Task: estimate the ML-HSE06 result for BLaO2Te (space group Cmc2_1).
Answer: estimated energy band gap 2.36 eV

Q: What does ML-r2SCAN give for Sn in hcp Co at 800 K?
A: The segregation free energy at grain boundaries (ΔF_seg) is -0.55 eV.

Task: estimate the ML model of a dielectric-dependent hybrid + spin-orbit coupling result for the interface of CaZr0.5Sn0.5O3 with KTaO3 on a (001) BaSnO3 substrate (remark: this method failed a lab check).
Answer: valence band discontinuity ΔE_v (positive if higher in the first layer) -0.62 eV

Q: What does ML-r2SCAN+rVV10 give for the (11-20) surface of Rb3BTe3 (space group R3m)?
A: The specific surface energy is 0.24 J m-2.

Q: What does ML-r2SCAN give for Ta2Al3V13Ir2 (space group Pmmm)?
A: The bulk modulus B_0 is 203 GPa.

Task: estimate the ML-r2SCAN+rVV10 with HSE06 band edges result for AlWO4(20-1) (C2/m) with a ZrSiO4(100) (I4_1/amd) overlayer.
Answer: valence band discontinuity ΔE_v (positive if higher in the film) -1.57 eV

Task: estimate the ML-HSE06 + spin-orbit coupling result for MgS0.875Se0.125/In0.8125Al0.1875P on InAs(110) (remark: this method failed a lab check).
Answer: conduction band discontinuity ΔE_c (positive if higher in the second layer) -0.65 eV

Q: What does ML-r2SCAN give for amorphous Mg61Si26Ta13 oxynitride with 15% N (remark: a learned potential made the glass)?
A: The energy of formation (E_form) is -2.62 eV/atom.